Estimated by a model fitted to DFT

Calculations on the hafnium-calcium pair (Hf_Zn–Ca_Zn) in zincblende zinc sulphide with estimated DFT-HSE06 yield a binding energy (energy cost of separating the pair) for (Ca_Zn-Hf_Zn)[0] formed from Ca_Zn[0] + Hf_Zn[0] of 0.16 eV.

With ML-DFT-HSE06, we obtain for hydrogen interstitial migration in ordered In0.5Ga0.5As (space group P-4m2) (ordered zinc-blende, q=-1) a migration barrier of 0.76 eV.